Surrogate-model predictions

estimated r²SCAN+rVV10 gives Pm-3m YPt3(100) on Cmcm CaAg(111) a work of separation of 3.3 J/m^2.
estimated r²SCAN+rVV10 gives SnO2 (110) covered by TiAl (101) (remark: this method failed a lab check: a work of adhesion's change between two substrates) a work of separation of 2.9 J/m^2.
estimated r²SCAN+rVV10 gives a film of Ag2F (01-11) (P-3m1) on RuAl2 (101) (Fddd) (remark: this method failed a lab check: work of separation) a work of separation of 2.3 J/m^2.
estimated r²SCAN+rVV10 gives a film of Ti2O (0001) (P-3m1) on Ni2In3 (0001) (P-3m1) a work of separation of 3.2 J/m^2.